Source of all values: a machine-learned model estimating the named method's output, not calculations or measurements. Some random noise has been added.

If ML-predicted DFT-HSE06 is used for the V_B–Hf_B center in BN (boron nitride) (F4̄3m, #216), the resulting binding energy (> 0 is attractive) for neutral pair from neutral constituents is 5.7 eV.
Modelling a Te-for-O substitution paired with a Mo interstitial (Te_{O}–Mo_{i}) in rutile (titanium dioxide) with ML-predicted DFT-HSE06, one finds that the association energy for neutral pair from neutral constituents (positive = bound) is about -0.6 eV.
With exchange and correlation described by ML-predicted DFT-HSE06, the pairing energy for neutral defects (positive means attraction) for the In_Sn-Na_i associate in cassiterite (SnO2) is 2.88 eV.
Note on a S interstitial complexed with a Zr interstitial in C (Fd-3m, no. 227): association energy (neutral defects, energy released on pairing) with ML-predicted DFT-HSE06 is 5.0 eV.
Here the association energy for neutral defects (energy released on pairing) for the Mn-Nb pair (Mn(i)–Nb(i)) in SeZn is given by ML-predicted DFT-HSE06 as about 2.9 eV.
If ML-predicted DFT-HSE06 is used for a single Mo vacancy in 1L-MoSe2 after capturing one B atom adsorbed on the sheet, the resulting pairing energy (isolated neutral defects minus neutral pair, positive if bound) is about 3.5 eV.
ML-predicted DFT-HSE06 puts the binding energy of the complex (positive means attraction) for neutral defects for chromium in an interstitial position paired with nitrogen substituting for selenium in ZnSe at 3.2 eV.
Result for the magnesium–sulfur complex (Mg<sub>C</sub>–S<sub>i</sub>) in cubic diamond (C), ML-predicted DFT-HSE06 level, binding energy (positive if they attract) (between neutral defects): about 6.99 eV.
We consider the fluorine-bromine pair (Fᵢ–Br_O) in bixbyite In₂O₃, for which the ML-predicted DFT-HSE06 association energy (neutral pair from neutral constituents, isolated defects minus complex) is 2.29 eV.
Evaluating the binding energy (positive if they attract) (between neutral defects) for a pair made of the F vacancy and a B-on-Ca substitution in CaF2 (Fm-3m) with ML-predicted DFT-HSE06 gives 0.42 eV.
The ML-predicted DFT-HSE06 pairing energy (energy cost of separating the pair) for neutral defects for Na on Al's site next to Y on Al's site in wurtzite AlN (P63mc) is -0.23 eV.
Going by ML-predicted DFT-HSE06, the binding energy (positive if they attract) (between neutral defects) for a pair made of W at the Hf position and Ga at the Hf position (W$_\text{Hf}$–Ga$_\text{Hf}$) in HfSiO$_4$ (I4$_1$/amd, tetragonal) should be about 2.0 eV.
The ML-predicted DFT-HSE06 result for the neutral-state binding energy of an added Pd atom on top of the layer paired with P substituting for Se at nearest-neighbour distance in 1L-WSe2 is about 2.08 eV.
Using ML-predicted DFT-HSE06, we find that the binding energy for a complex of an adsorbed Ru atom and an added C atom on top of the layer at nearest-neighbour separation in 1L-WSe2 (remark: all defects neutral) is about 3.9 eV.
Note on Au on N's site next to interstitial Cu in Si2N2O (Cmc21): complex binding energy for neutral pair from neutral constituents (isolated defects minus complex) with ML-predicted DFT-HSE06 is 2.9 eV.
With the ML-predicted DFT-HSE06 functional, the binding energy (drop in energy from two distant neutral defects to one neutral pair) for substitutional Pt on the Te site as a nearest neighbour of a single F atom replacing Mo in 1L-MoTe2 works out to 3.0 eV.
For the binding energy Eb (neutral pair from neutral constituents, isolated defects minus complex) for N on O's site next to interstitial S in InGaZnO4 (P2/m, an ordered alloy), the ML-predicted DFT-HSE06 value is about 1.7 eV.
The ML-predicted DFT-HSE06 number for the binding energy (positive if they attract) (between neutral defects) of interstitial Pd next to interstitial Zn in cubic Y2O3 (Ia-3) is about 1.36 eV.
